To the reader: each result here is what a machine-learned model estimates the named functional would give, not a calculation or measurement. Some random noise has been added.

The surrogate r2SCAN+rVV10 value of the work of separation for Ni(111) bonded to Y2SiO5(-111) (X2 oxyorthosilicate structure) with Mn at an areal density of 14.5 nm^-2 in between (remark: this method failed a lab check: a work of adhesion's change between two substrates) is 2.18 J/m2.
Note on the Fe_i defect trapped by the vacancy-dopant cluster Zn4V in Si: attachment energy (one extra neutral interstitial joining a neutral cluster, positive if bound) with surrogate HSE06 is 2.0 eV.
The surrogate r2SCAN functional places the relaxed film-substrate work of separation for Sn(100) on calcium hexaboride-type YB6(111) with S at an areal density of 4.3 nm^-2 where the two meet (remark: not checked against measurements) at 0.1 J/m2.
For the pair binding energy (neutral charge states, negative if unbound) of the 1NN complex of a substitutional Ti atom with the La-on-Si substitution in Si, surrogate HSE06 yields 2.4 eV.
The defect-pair binding energy (all species neutral, positive for attraction) that surrogate HSE06 assigns to the nearest-neighbour pair of C on the Se sublattice and the Se vacancy in ZnSe is 2.9 eV.
Applied to the Rh(111)/LiF(110) (rock salt structure) interface with B at 14.1 atoms per nm² (remark: this method failed a lab check: a work of adhesion's change between two substrates), surrogate r2SCAN+rVV10 gives the relaxed separation work (lower of the values for leaving the impurity on the film or on the substrate) as 0.58 J/m2.
The surrogate r2SCAN number for the relaxed work of separation of Ir(111) on PtCoO2(01-12) (delafossite structure) with N at 0.25 monolayer coverage between them (remark: not checked against measurements) is 1.29 J/m2.
For an interface between amorphous HfTiO4 and Si(001) containing an extra W atom between lattice sites (remark: an idealized interface; a learned potential made the glass), we find the surrogate r2SCAN segregation energy (energy change on moving the dopant from inside the semiconductor to its most stable interface site) to be 0.32 eV.
System: a single N interstitial attached to a vacancy whose nearest neighbours include two Sn in Ge (Fd-3m); functional: surrogate HSE06; sequential binding energy (energy with which the preformed neutral cluster holds one further neutral interstitial): about 3.0 eV.
Method: surrogate HSE06; property: binding energy (energy released when two neutral defects form a neutral pair); structure: Cl substituting for Si as a nearest neighbour of the Zr interstitial in Si; value: about 2.4 eV.
Within surrogate HSE06, the defect-pair binding energy (all species neutral, positive for attraction) for Y on the Si sublattice in the first coordination shell of Zr at an interstitial site in Si comes to 2.5 eV.
In the case of C on a host lattice site and one Cl atom in an interstitial position in adjacent positions in the germanium lattice, the pair stabilization energy (energy saved by combining two neutral defects into a neutral complex) from surrogate HSE06 is 0.6 eV.
The predicted pairing energy (isolated neutral defects minus neutral pair, positive if bound) for Cd substituting for Si immediately neighbouring interstitial Li in silicon, using surrogate HSE06, is 1.5 eV.
What does surrogate HSE06 give for the pairing energy (isolated neutral defects minus neutral pair, positive if bound) of Zn at an interstitial site next to the Pt_i defect in zinc-blende ZnSe? about 1.6 eV.
